Furthermore, Ge0.98Si0.02O2 exhibits an ML-estimated E_g of 4.63 eV.

Yes — the room-temperature ML-estimated band gap of Cd3(SeI)2 is 2.74 eV.

For the model, La3BO3N1.94P0.06 gets an ML-estimated E_g of 2.32 eV.

Here, RbLa(PS3)2 has an ML-estimated band gap of 3.85 electronvolts.